Estimated by a model fitted to DFT

At the ML-predicted r2SCAN+rVV10 level, Fm-3m Ir(111) on I41/amd BaCu2O2(100) (remark: this method failed a lab check: work of separation) shows a work of separation of 1.67 J/m².
At the ML-predicted r2SCAN+rVV10 level, orthorhombic In4Se3(010) with a tetragonal Cu2CdSiTe4(001) overlayer shows a work of separation of 0.23 J/m².
At the ML-predicted r2SCAN+rVV10 level, cubic Mg2Ge(111) with a cubic Co2MnSi(110) overlayer (remark: this method failed a lab check: work of separation) shows a work of separation of 1.63 J/m².
According to ML-predicted r2SCAN+rVV10, hexagonal Zr(0001) with a hexagonal MgB2(0001) overlayer has a work of separation of 7.02 J/m².
At the ML-predicted r2SCAN+rVV10 level, fcc Pt(111) with a hexagonal Cd(0001) overlayer shows a work of separation of 2.71 J/m².
At the ML-predicted r2SCAN+rVV10 level, Fd-3m SrPd2(111) on Pm-3m HfIr3(100) shows a work of separation of 2.99 J/m².
At the ML-predicted r2SCAN+rVV10 level, I41/a SrMoO4(001) on I4/mmm Sr3Ti2O7(001) shows a work of separation of 0.82 J/m².
According to ML-predicted r2SCAN+rVV10, D022 NbGa3(001) with a hexagonal Hf5Si3(10-10) overlayer has a work of separation of 3.77 J/m².
At the ML-predicted r2SCAN+rVV10 level, tetragonal NbPd3(101) with a hexagonal NbN(10-10) overlayer shows a work of separation of 3.54 J/m².
At the ML-predicted r2SCAN+rVV10 level, wurtzite-derived Zn2PN3(100) with a tetragonal TiAl3(112) overlayer (remark: this method failed a lab check: work of separation) shows a work of separation of 2.02 J/m².
At the ML-predicted r2SCAN+rVV10 level, P63/mmc Re(0001) on F-43m InP(111)A (remark: this method failed a lab check: work of separation) shows a work of separation of 3.26 J/m².
According to ML-predicted r2SCAN+rVV10, Pnma SrZnO2(100) on Fdd2 PtF4(110) has a work of separation of 1.57 J/m².